Surrogate-model predictions:

We ran ML-HSE06 with spin–orbit coupling on In0.1875Ga0.8125As/GaP0.625Sb0.375, pseudomorphic on GaAs(110) (remark: this method failed a lab check) and found that its electron barrier from the first layer into the second is 0.4 eV.